Surrogate-model predictions for known or invented materials (not calculations):

AgCl(100)/PrBr3(10-10) stack by ML-r2SCAN+rVV10 with HSE06 band edges (remark: 4f levels left out) => conduction offset (film less substrate) -0.49 eV
SrCN2(01-12)/GaS(0001) stack by ML-r2SCAN+rVV10 with HSE06 band edges => conduction offset (film less substrate) 3.06 eV